These calculated values have been blurred a little, so none is exact

| Crystal | Symmetry | System | Theory | (0 0 1) in-plane migration barrier [eV] |
|---|---|---|---|---|
| WSe₂ | P6₃/mmc | migration of the silver interstitial, bulk 2H, charge state +1 | approximate r²SCAN | 0.33 |
| AlN | P63mc | Au migration by the interstitial mechanism, wurtzite, charge -1 | approximate r²SCAN | 0.57 |